Estimates, from a fitted model

# ML-estimated formation enthalpy [eV per atom]; ML-estimated coefficient of thermal conductivity [W m⁻¹ K⁻¹]
Nd5Ga3 | -0.56, 2.5
Mg2VHO5 | -2.5, 4.0
DyI2 [Pnna] | -1.5, 1.9
Sr2V4P2O17 | -2.7, 2.2
Bi2Zn | -0.02, 13
LaCoF5 | -3.5, 1.7
GeCl2 [P212121] | -0.9, 1.5
FeOs3ClO7 | -1.2, 5.2